Learned estimates of DFT results (not simulated directly).

We ran ML-r2SCAN+rVV10 with HSE06 band edges on R-3m TlBiS2(01-12) on Pnma YCuS2(001), fit 2 and found that its valence offset (film less substrate) is 0.7 eV. We ran ML-r2SCAN+rVV10 with HSE06 band edges on Fd-3m Ge(100) on Pmn21 Te2SO7(010) and found that its valence offset (film less substrate) is 4.4 eV. When the SiC$_2$N$_4$ (110) (Pn$\bar{3}$m)/GeO$_2$ (100) (P4$_2$/mnm) interface is calculated with ML-r2SCAN+rVV10 with HSE06 band edges, the valence offset (film less substrate) is 1.4 eV. We ran ML-r2SCAN+rVV10 with HSE06 band edges on the MoS$_2$ (0001) (P6$_3$/mmc)/CuInTe$_2$ (001) (I$\bar{4}$2d) interface and found that its valence offset (film less substrate) is -0.2 eV. When F-43m GaSb(110) on P4/nmm PbBrF(001) is calculated with ML-r2SCAN+rVV10 with HSE06 band edges, the valence offset (film less substrate) is 2.9 eV. When P42/nmc ZrO2(001) on I41/a BaMoO4(001) is calculated with ML-r2SCAN+rVV10 with HSE06 band edges, the valence offset (film less substrate) is 0.4 eV. When the AgBr (110) (Fm$\bar{3}$m)/CuAlTe$_2$ (110) (I$\bar{4}$2d) interface is calculated with ML-r2SCAN+rVV10 with HSE06 band edges, the valence offset (film less substrate) is -1.2 eV. When the Al$_2$O$_3$ (0001) (R$\bar{3}$c)/InGaO$_3$ (10$\bar{1}$2) (P6$_3$/mmc) interface is calculated with ML-r2SCAN+rVV10 with HSE06 band edges, the valence offset (film less substrate) is 0.6 eV. We ran ML-r2SCAN+rVV10 with HSE06 band edges on the AgGaS$_2$ (101) (I$\bar{4}$2d)/AlInAs$_2$ (100) (P$\bar{4}$m2) [zincblende (110)] interface, coincidence cell 2 and found that its valence offset (film less substrate) is -0.8 eV. When the Ge$_2$Sb$_2$Te$_5$ (0001) (P$\bar{3}$m1)/SrSe (100) (Fm$\bar{3}$m) interface, coincidence cell 2 is calculated with ML-r2SCAN+rVV10 with HSE06 band edges, the valence offset (film less substrate) is 0.5 eV. When P-3m1 SrMg2N2(0001) on Fm-3m CaO(100) is calculated with ML-r2SCAN+rVV10 with HSE06 band edges, the valence offset (film less substrate) is 2.1 eV. We ran ML-r2SCAN+rVV10 with HSE06 band edges on the SrTiO$_3$ (110) (Pm$\bar{3}$m)/BiSe$_2$ (100) (C2/m) interface and found that its valence offset (film less substrate) is -2.1 eV. We ran ML-r2SCAN+rVV10 with HSE06 band edges on the ZnSiAs$_2$ (110) (I$\bar{4}$2d)/Si$_3$Ge (112) (P$\bar{4}$m2) [diamond structure (110)] interface and found that its valence offset (film less substrate) is -0.3 eV. We ran ML-r2SCAN+rVV10 with HSE06 band edges on Fm-3m MgO(100) on Fmmm Cs2P3(001) and found that its valence offset (film less substrate) is -4.2 eV. We ran ML-r2SCAN+rVV10 with HSE06 band edges on the Rh$_2$O$_3$ (001) (Pbcn)/BN (0001) (P6$_3$/mmc) interface and found that its valence offset (film less substrate) is -0.1 eV. We ran ML-r2SCAN+rVV10 with HSE06 band edges on the CdS (10$\bar{1}$0) (P6$_3$mc)/Ge (100) (Fd$\bar{3}$m) interface and found that its valence offset (film less substrate) is -1.8 eV. We ran ML-r2SCAN+rVV10 with HSE06 band edges on Pnma YScO3(001) on R-3m RbTmS2(0001) (remark: 4f levels left out) and found that its valence offset (film less substrate) is -3.9 eV. We ran ML-r2SCAN+rVV10 with HSE06 band edges on P4/nmm SnO(001) on Fm-3m BaF2(111) and found that its valence offset (film less substrate) is 4.8 eV. We ran ML-r2SCAN+rVV10 with HSE06 band edges on the Gd$_2$O$_3$ (110) (Ia$\bar{3}$)/TaON (11$\bar{1}$) (P2$_1$/c) interface (remark: 4f levels left out) and found that its valence offset (film less substrate) is -0.9 eV. When the TiO$_2$ (100) (P4$_2$/mnm)/Li$_2$AgSb (110) (F$\bar{4}$3m) interface is calculated with ML-r2SCAN+rVV10 with HSE06 band edges, the valence offset (film less substrate) is -3.5 eV. We ran ML-r2SCAN+rVV10 with HSE06 band edges on Fm-3m CaO(100) on Fm-3m Rb2SnCl6(100) and found that its valence offset (film less substrate) is 1.8 eV. When the BiOI (001) (P4/nmm)/PbI$_2$ (0001) (P6$_3$mc) [4H polytype] interface is calculated with ML-r2SCAN+rVV10 with HSE06 band edges, the valence offset (film less substrate) is -0.5 eV. We ran ML-r2SCAN+rVV10 with HSE06 band edges on the WSe$_2$ (0001) (P6$_3$/mmc)/RbO (011) (Immm) interface and found that its valence offset (film less substrate) is -0.3 eV. We ran ML-r2SCAN+rVV10 with HSE06 band edges on the DyCl$_3$ (021) (Cmcm)/GaAs (110) (F$\bar{4}$3m) interface (remark: 4f levels left out) and found that its valence offset (film less substrate) is -3.3 eV.